Surrogate-model predictions

Calculations on Al substituting for Cd adjacent to substitutional P on the Te site in zinc-blende CdTe with ML-HSE06 yield a defect-pair binding energy for Al_Cd(+1) + P_Te(-1) → Al_Cd–P_Te(0) of 0.56 eV.
With ML-predicted HSE06, we obtain for the Ba_W-Zn_W complex in tungstenite (WS2) (space group P63/mmc) a binding energy (positive if they attract) (between neutral defects) of 1.71 eV.
Calculations on a Nb_Si substitution beside substitutional B on the Si sublattice in α-quartz SiO2 (space group P3221) with estimated HSE06 yield a binding energy for B_Si(0) + Nb_Si(+1) → B_Si–Nb_Si(+1) of 0.43 eV.
Calculations on Mn on Ga's site next to Ti on Ga's site in wurtzite GaN (space group P63mc) with ML-predicted HSE06 yield a binding energy (positive if they attract) (Mn_Ga(0) + Ti_Ga(+1) → Mn_Ga–Ti_Ga(+1)) of 0.2 eV.
With estimated HSE06, we obtain for an interstitial F atom and an interstitial H atom side by side in diamond a binding energy (positive if they attract) (Fermi level at the valence band's top) of 2.63 eV.
With ML-estimated HSE06, we obtain for the Mg_Zr substitutional defect immediately neighbouring Ca substituting for Zr in monoclinic ZrO2 a binding energy (positive if they attract) (between neutral defects) of 0.97 eV.
Calculations on interstitial F paired with Ag occupying one Mo site at nearest-neighbour distance in molybdenite (MoS2) (space group P63/mmc) with ML-estimated HSE06 yield an energy gain upon Ag_Mo(0) + F_i(-1) → Ag_Mo–F_i(-1) of 0.37 eV.
Calculations on one Fe atom in an interstitial position directly beside Sc substituting for Be in wurtzite BeO with surrogate HSE06 yield a complex binding energy, Sc_Be(+1) + Fe_i(0) → Sc_Be–Fe_i(+1) of 0.81 eV.
Calculations on a nearest-neighbor pair of Sr substituting for Si and B in place of one Si atom in hafnon, HfSiO4 with surrogate HSE06 yield a stabilization energy of the pair in B_Si(-1) + Sr_Si(-2) → B_Si–Sr_Si(-3) of -0.2 eV.
With ML-HSE06, we obtain for the B_Si-Li_Ge pair in zinc-blende SiGe (space group F-43m) (an ordered alloy) a pair binding energy (B_Si(-1) + Li_Ge(0) → B_Si–Li_Ge(-1)) of 0.36 eV.
With ML-HSE06, we obtain for the As_O-Be_Mg complex in MgO (space group Fm-3m) a pair binding energy (As_O(-1) + Be_Mg(0) → As_O–Be_Mg(-1)) of 1.42 eV.
With ML-predicted HSE06, we obtain for an extra K atom between lattice sites directly beside N at an interstitial site in diamond cubic Si (space group Fd-3m) a binding energy (positive if they attract) (Fermi level at the valence band's top) of 0.27 eV.
With ML-estimated HSE06, we obtain for a complex of a single Fe interstitial and one N atom in place of a host O atom at nearest-neighbour separation in β-Ga2O3 a binding energy evaluated at the conduction band's bottom of 0.28 eV.
Calculations on the Zn-on-Y substitution immediately neighbouring the Cl-on-O substitution in cubic Y2O3 (space group Ia-3) with ML-HSE06 yield a pair binding energy for a Fermi level at the conduction band's bottom of 1.31 eV.
With ML-estimated HSE06, we obtain for the first-neighbour pair formed by substitutional N on the O site and the N_O substitutional defect in monoclinic HfO2 a pair binding energy (N_O(-1) + N_O(-1) → N_O–N_O(-2)) of -0.29 eV.
Calculations on a nearest-neighbor pair of a vacant arsenic site and selenium in place of one arsenic atom in zinc-blende GaAs (space group F-43m) with ML-estimated HSE06 yield an energy gain upon Se_As(+1) + v_As(-1) → Se_As–v_As(0) of 0.55 eV.
With surrogate HSE06, we obtain for substitutional As on the Zn sublattice paired with interstitial Mn in wurtzite ZnO (space group P63mc) a binding energy of the pair in charge state +5 of -2.11 eV.
With ML-predicted HSE06, we obtain for a scandium atom occupying a silicon site next to interstitial hydrogen in 4H-SiC a complex binding energy, Sc_Si(-1) + H_i(+1) → Sc_Si–H_i(0) of 1.69 eV.
Calculations on C on B's site next to Li on B's site in hexagonal BN with ML-estimated HSE06 yield a binding energy (positive if they attract) (C_B(+1) + Li_B(-2) → C_B–Li_B(-1)) of 2.78 eV.
With surrogate HSE06, we obtain for a nearest-neighbor pair of a H interstitial and a Li atom occupying a Ga site in cubic GaP a binding energy evaluated at the conduction band's bottom of -0.17 eV.
Calculations on a nearest-neighbor pair of a Mn_i interstitial and selenium in place of one germanium atom in diamond-cubic Ge (space group Fd-3m) with ML-estimated HSE06 yield a pair binding energy (Se_Ge(+2) + Mn_i(+1) → Se_Ge–Mn_i(+3)) of -0.3 eV.
Calculations on Ge in place of one Si atom next to substitutional P on the N sublattice in beta-Si3N4 (space group P63/m) with ML-predicted HSE06 yield a binding energy (Fermi level at mid-gap) of 0.3 eV.
With estimated HSE06, we obtain for Li at a Zn site beside an Al atom occupying a Zn site in zinc-blende ZnS a complex binding energy with E_F at the valence band's top of 0.49 eV.
Calculations on an Y atom occupying a La site beside Ti at a La site in rhombohedral LaAlO3 with ML-HSE06 yield a binding energy (positive if they attract) (between neutral defects) of 0.03 eV.
Calculations on Hf on Ge's site next to interstitial Fe in rutile GeO2 with ML-predicted HSE06 yield a binding energy, neutral complex from neutral partners of 0.3 eV.
Calculations on Ga occupying one Zr site adjacent to Li occupying one Si site in zircon, ZrSiO4 with ML-predicted HSE06 yield a binding energy associated with Ga_Zr(0) + Li_Si(+1) → Ga_Zr–Li_Si(+1) of 1.34 eV.
Calculations on a nearest-neighbor pair of substitutional tin on the calcium sublattice and carbon at a calcium site in fluorite CaF2 with ML-HSE06 yield a pair binding energy at total charge -6 of 1.05 eV.
With ML-estimated HSE06, we obtain for F at a site normally held by O with Re at a site normally held by Sn as its nearest neighbour in litharge-type SnO a binding energy (positive if they attract) (F_O(+1) + Re_Sn(+1) → F_O–Re_Sn(+2)) of -0.22 eV.
Calculations on a complex of a P atom occupying an Al site and substitutional Zr on the Al sublattice in α-Al2O3 with surrogate HSE06 yield a pair binding energy (P_Al(-2) + Zr_Al(0) → P_Al–Zr_Al(-2)) of 1.82 eV.
With ML-predicted HSE06, we obtain for a complex of the W vacancy and Mg at a site normally held by W at nearest-neighbour separation in bulk 2H-WSe2 a E_B (neutral) of 1.98 eV.
Calculations on a K interstitial beside a vacancy on the Cu site in Cu2O (space group Pn-3m) with estimated HSE06 yield a E_B (neutral) of 3.37 eV.
Calculations on the Al_Ga-Se_Sb pair in zinc-blende GaSb with ML-predicted HSE06 yield a complex binding energy for total charge +1 of 0.12 eV.